Within ML-r²SCAN with hybrid band edges, a-Ti₀.₉La₀.₁O₁.₁₉N₀.₅₁ on a monolayer MoS₂ substrate (remark: a learned potential made the glass; this method failed a lab check) is found to have an electron barrier of 0.65 eV.